Estimates, from a fitted model

compound | ML-estimated average volume per atom [Å³]
LuFe$_{6}$GaGe$_{5}$ is 14.00
Rb2Te5 is 39.3
CuC5IN3Cl5O is 20.6
K$_{4}$MgAs$_{2}$ is 37.4
CoH$_{7}$C$_{2}$SCl$_{2}$O$_{2}$ is 11.94
SrTb$_{2}$Y$_{0.16}$Fe$_{1.84}$O$_{7}$ is 12.51
C$_{6}$Cl$_{4}$N$_{3}$S$_{2}$ is 17.81
Rb5HC2N4 is 21.7
SrH$_{8}$Cl$_{2}$O$_{4}$ is 11.59
SeP$_{2}$ is 24.9
O$_{4}$H$_{9}$I$_{2}$Si is 14.31
RbLaZr6FeCl18 is 25.4
EuAg$_{3}$C$_{3}$O$_{9}$ is 12.45
NaBe4B3O9 is 9.69
Yb$_{2}$Ni$_{2}$O$_{5}$ is 11.15
Na$_{2}$CuIn$_{3}$Se$_{6}$ is 26.6
LiRbMn2Nb12Si4 [C2/m] is 17.30
NdGe3Os is 19.14
Cs7DyNi2N2O12 is 20.8
F$_{0.99}$Cl$_{0.01}$ is 14.80
H$_{4}$Co$_{7}$P$_{6}$S$_{24}$ is 19.25
Ag$_{4}$Cu$_{4}$Cl$_{10}$O is 20.6
MgH$_{4}$C$_{4}$S$_{4}$N$_{6}$ is 14.36
Rb$_{2}$MnTeO$_{4}$F$_{3}$ is 16.12
RbC$_{4}$O$_{2}$V$_{2}$H$_{3}$Cr is 12.34
Cd$_{8}$Si$_{5}$ is 21.1
Ce3TaTe2O4F2 is 18.49
Ba$_{0.76}$Eu$_{0.24}$ZrO$_{3}$ is 14.64
LiVCdO$_{4}$ is 12.29
SrRuF6 is 13.12
Ba$_{2}$O$_{15}$Os$_{2}$Ta$_{3}$Tb is 13.34
Nb$_{2.7}$Ta$_{0.3}$Br$_{8}$ is 25.9